Properties predicted by machine learning for materials that may not exist (not first-principles results):

Calculations on the (100) C15H20O3 surface (P-1, no. 2) (from the bulk band edges) with ML-HSE06 yield an ionization potential of 5.72 eV. Calculations on the (011) surface of RuB31N32 (Imm2) (from the bulk band edges) with ML-r2SCAN+rVV10 yield an ionization potential of 5.52 eV. Calculations on the (30-32) As4Co4CuMgO16 surface (P-62m, no. 189) (from the bulk band edges) with ML-HSE06 yield an ionization potential of 7.49 eV. With ML-HSE06, we obtain for the (001) ClHOSr surface (Pnna, no. 52) (from the bulk band edges) an ionization potential of 7.62 eV. Calculations on the (0001) 6H-Ba3CoO9Sb2 surface (from the bulk band edges) with ML-r2SCAN yield an ionization potential of 4.45 eV. With ML-r2SCAN, we obtain for the (001) surface of Ca4Sn3O10 (Pbca) (from the bulk band edges) an ionization potential of 5.24 eV. With ML-HSE06, we obtain for the (001) SbSe2 surface (C2/m, no. 12) (from the bulk band edges) an ionization potential of 5.10 eV. With ML-r2SCAN, we obtain for the (112) O4SeZn surface (I41/a, no. 88) (from the bulk band edges) an ionization potential of 8.72 eV. Calculations on the (40-1) surface of Zn3MnF8 (Cm) (from the bulk band edges) with ML-HSE06 yield an ionization potential of 8.10 eV. Calculations on the (100) Cs7I24RbSi8 surface (Pm, no. 6) (from the bulk band edges) with ML-HSE06 yield an ionization potential of 5.08 eV. Calculations on the (010) C6FeLi2N6Rb surface (Cm, no. 8) (from the bulk band edges) with ML-HSE06 yield an ionization potential of 8.21 eV. With ML-r2SCAN+rVV10, we obtain for the (001) BiCaCuTe3 surface (P21/m, no. 11) (from the bulk band edges) an ionization potential of 4.89 eV.